In place of calculations or measurements, all entries below give a machine-learned model's estimate of what the named method would yield. Some random noise has been added.

Going by ML-predicted r2SCAN, the segregation energy (final minus initial energy as the dopant leaves the semiconductor interior for the best interface site) for the ScNi2Ga (relaxed from COD 1523490)/Si (111) interface with interstitial Pd (remark: an idealized interface) should be -2.2 eV.
Our ML-predicted HSE06 estimate of the pair binding energy for neutral defects (energy cost of separating the pair) for Al on Ge's site next to Re on Si's site in zinc-blende SiGe (F-43m, an ordered alloy) is about 0.19 eV.
The ML-predicted HSE06 data give the binding energy (positive if they attract) (between neutral defects) for interstitial Cl next to interstitial Ta in diamond cubic Si (Fd-3m) as 0.2 eV.
The short answer is that the ML-predicted r2SCAN segregation energy (final minus initial energy as the dopant leaves the semiconductor interior for the best interface site) for an interface between NbO (relaxed from COD 1010410) and Si (111) containing Cl at an interstitial site (remark: an idealized interface) is -3.6 eV.
For Pt (001) on HfO2 (101) (tetragonal zirconia type) with 6.7 atoms of C per square nanometre trapped beneath the film (remark: not checked against measurements), ML-predicted r2SCAN gives the work of separation (relaxed, with the impurity staying on whichever surface gives the lower energy) as about 0.77 J/m2.
If you need the pairing energy (positive means attraction) for neutral defects for Hf_i-Hf_i in Si, ML-predicted HSE06 gives 1.4 eV.
The short answer is that the ML-predicted r²SCAN+rVV10 interfacial work of separation (both surfaces relaxed, impurity retained by the one that binds it more strongly) for Au (111) on Ta-terminated ε-Fe2N-type Ta2N (0001) with S at an areal density of 13.5 nm^-2 between them (remark: this method has passed no lab check, and failed one on pairs that react) is 0.70 J/m2.
Estimated relaxed interfacial work of separation for CrB-type TaB (101) covered first with Al at a dose of 5.9e14 cm^-2 and then with Al (111) (remark: not checked against measurements) (ML-predicted r2SCAN): 2.2 J/m2.
Method: ML-predicted HSE06; property: binding energy of the complex for neutral defects (energy cost of separating the pair); structure: the Au–Pd complex (Au<sub>i</sub>–Pd<sub>i</sub>) in cubic indium oxide; value: about 1.0 eV.
ML-predicted HSE06 puts the E<sub>bind</sub> (energy released on pairing) for neutral pair from neutral constituents for the vacancy–Bi complex (V<sub>Sn</sub>–Bi<sub>Sn</sub>) in rutile tin dioxide at 2.20 eV.
The value we adopt for the ML-predicted r2SCAN solute segregation energy (energy with the dopant at its preferred interface site less that with it in the semiconductor) of the Mo_i defect at the TiSi (FeB type)/SiGe (100) interface (remark: an idealized interface) is -2.25 eV.
For Al (111) bonded to Nb-terminated aluminium diboride-type NbB2 (0001) with 10.3 atoms/nm² of Cl in between (remark: this method has passed no lab check, and failed one on pairs that react), we find the ML-predicted r²SCAN+rVV10 relaxed work of adhesion to be 0.37 J/m2.
The ML-predicted r2SCAN result for the segregation energy (minimum dopant energy over interface sites minus its energy within the semiconductor) of the Al interstitial at the interface that Ge (111) forms with Pt (fcc) (remark: an idealized interface) is about -4.2 eV.
